# Output of a DFT surrogate for known or invented materials (not simulated directly)

[ML-r2SCAN] ScTaMg (P4/nmm): C13 = 52 GPa
[ML-r2SCAN] Mg6In5Sn (Immm): C13 = 35 GPa
[ML-r2SCAN] SrLaIn5Sn2Ir2 (P6_3/mmc): C13 = 46 GPa
[ML-r2SCAN] Sr2Ir(SH)8 (P2_1/c): C13 = 18 GPa
[ML-r2SCAN] Ni5CuZn6 (Immm): C13 = 131 GPa
[ML-r2SCAN+rVV10] N6H2O2Br4 (P2_1/c): C13 = 9 GPa
[ML-r2SCAN] Sr2CoCdN (P4/mmm): C13 = 24 GPa
[ML-r2SCAN] YIr5Si2 (Immm): C13 = 177 GPa
[ML-r2SCAN] SrZn2Ga33Sn6Ir3 (P4/mmm): C13 = 50 GPa
[ML-r2SCAN] Ca4Sb7 (C2/m): C13 = 25 GPa
[ML-r2SCAN] Sr2SbN3 (Cmc21): C13 = 53 GPa
[ML-r2SCAN+rVV10] Ba3Ra3Pt7Rh2 (P31m): C13 = 33 GPa
[ML-r2SCAN] Sr5Ga6O14 (Cmc2_1): C13 = 62 GPa
[ML-r2SCAN] Ti18Al8Ni3Mo3 (R3m): C13 = 78 GPa
[ML-r2SCAN] LiNiHo5 (P4/mmm): C13 = 32 GPa
[ML-r2SCAN] La2Ag3Tl (Cm): C13 = 43 GPa
[ML-r2SCAN] YHf9Zr3N6 (Cmmm): C13 = 106 GPa
[ML-r2SCAN] Mg7Ni4O19 (C2/m): C13 = 86 GPa
[ML-r2SCAN+U] MnFe2B2WO10 (P2_12_12_1): C13 = 110 GPa
[ML-r2SCAN] Ni9MgGa2 (P4/mmm): C13 = 155 GPa
[ML-r2SCAN] ZnNiGe2As2PdAu (P4/nmm): C13 = 88 GPa
[ML-r2SCAN] HfZn4 (Imma): C13 = 79 GPa
[ML-r2SCAN] Sm6Si6MoOs3Pt2 (C2/m): C13 = 80 GPa
[ML-r2SCAN] ZrScGe2Rh10 (P21/c): C13 = 169 GPa